Surrogate-model predictions

estimated r2SCAN+rVV10 predicts that Pb(001) on YVO4(100) (zircon structure) (remark: this method failed a lab check: a work of adhesion's change between two substrates) has an ideal work of separation of 0.39 J/m^2.
estimated r2SCAN+rVV10 predicts that the N-ended Ti$_{3}$AlN(111)/Pt(001) interface (remark: this method has passed no lab check, and failed one on pairs that react) has an ideal work of separation of 4.73 J/m^2.